Values estimated by a neural network for real and hypothetical materials (not calculations):

## rhombohedral Sr4Ca2Sc4Cu5O17 (#160), pair of Ca_Sc and Sc_Ca antisite defects, charge: 0
ML-DFT (r2SCAN) results
ΔE for site exchange of a nearby atom pair: 0.91 eV

## In4As3P (P-43m), As and In on each other's sites, charge: 0
ML-DFT (r2SCAN) results
ΔE for site exchange of a nearby atom pair: 3.00 eV

## tetragonal Pd5AgBi (#123), pair of Ag_Pd and Pd_Ag antisite defects, charge: 0
ML-DFT (r2SCAN) results
ΔE for site exchange of a nearby atom pair: 0.02 eV

## monoclinic LaCu3Ge2Te9 (#4), pair of Cu_Ge and Ge_Cu antisite defects, charge: 0
ML-r²SCAN+rVV10 results
ΔE for site exchange of a nearby atom pair: 1.01 eV

## tetragonal Y2Pd4GeSi3 (#115), pair of Pd_Ge and Ge_Pd antisite defects, charge: 0
ML-DFT (r2SCAN) results
ΔE for site exchange of a nearby atom pair: 0.48 eV

## Sr4MnInCu2Ag4 (P3m1), Ag and In on each other's sites, charge: 0
ML-r²SCAN+rVV10 results
ΔE for site exchange of a nearby atom pair: 0.00 eV

## orthorhombic Sc4TiN5 (#71), pair of Ti_Sc and Sc_Ti antisite defects, charge: 0
ML-DFT (r2SCAN) results
ΔE for site exchange of a nearby atom pair: -0.28 eV

## trigonal Bi4GeS4 (#164), pair of S_Bi and Bi_S antisite defects, charge: 0
ML-DFT (r2SCAN) results
ΔE for site exchange of a nearby atom pair: 1.54 eV

## CrWO6 (P-1), Cr and W on each other's sites, charge: 0
ML-r²SCAN+U results
ΔE for site exchange of a nearby atom pair: 1.13 eV

## tetragonal Co5Se4 (#87), pair of Se_Co and Co_Se antisite defects, charge: 0
ML-DFT (r2SCAN) results
ΔE for site exchange of a nearby atom pair: 3.95 eV

## Ge4Te3Se4 (P-1), Te and Ge on each other's sites, charge: 0
ML-r²SCAN+rVV10 results
ΔE for site exchange of a nearby atom pair: 1.61 eV

## monoclinic K(HF)(H2PO4) (#14), pair of F_H and H_F antisite defects, charge: 0
ML-DFT (r2SCAN) results
ΔE for site exchange of a nearby atom pair: 0.81 eV

## monoclinic V7Tm45 (#12), Tm–V exchange defect, charge: 0
ML-DFT (r2SCAN) results
ΔE for site exchange of a nearby atom pair: 0.85 eV

## CaAlAsO5 (C2/c), Al and As on each other's sites, charge: 0
ML-DFT (r2SCAN) results
ΔE for site exchange of a nearby atom pair: 1.37 eV

## tetragonal V3SnGeW3 (#83), pair of Ge_W and W_Ge antisite defects, charge: 0
ML-DFT (r2SCAN) results
ΔE for site exchange of a nearby atom pair: 1.36 eV

## orthorhombic Ca3B6Pd15Rh5 (#71), pair of Ca_Pd and Pd_Ca antisite defects, charge: 0
ML-DFT (r2SCAN) results
ΔE for site exchange of a nearby atom pair: 1.82 eV

## rhombohedral Mg4PdAg2Au (#166), pair of Au_Mg and Mg_Au antisite defects, charge: 0
ML-DFT (r2SCAN) results
ΔE for site exchange of a nearby atom pair: 0.72 eV

## tetragonal Ti3V3Ge4 (#123), pair of Ge_Ti and Ti_Ge antisite defects, charge: 0
ML-DFT (r2SCAN) results
ΔE for site exchange of a nearby atom pair: 2.88 eV

## orthorhombic TcBa2 (#62), pair of Tc_Ba and Ba_Tc antisite defects, charge: 0
ML-DFT (r2SCAN) results
ΔE for site exchange of a nearby atom pair: 3.37 eV

## hexagonal MgAu3 (#194), pair of Au_Mg and Mg_Au antisite defects, charge: 0
ML-DFT (r2SCAN) results
ΔE for site exchange of a nearby atom pair: 0.92 eV

## cubic Fe3PtN (#221), pair of Fe_Pt and Pt_Fe antisite defects, charge: 0
ML-DFT (r2SCAN) results
ΔE for site exchange of a nearby atom pair: 1.90 eV

## monoclinic Hf8ZrTi3N16 (#3), pair of Hf_Zr and Zr_Hf antisite defects, charge: 0
ML-DFT (r2SCAN) results
ΔE for site exchange of a nearby atom pair: -0.37 eV

## Y6Te3SeS2 (C2/m), Y and Te on each other's sites, charge: 0
ML-r²SCAN+rVV10 results
ΔE for site exchange of a nearby atom pair: 5.89 eV

## C16H13ClN2O3 (Cc), Cl and C on each other's sites, charge: 0
ML-r²SCAN+rVV10 results
ΔE for site exchange of a nearby atom pair: 2.38 eV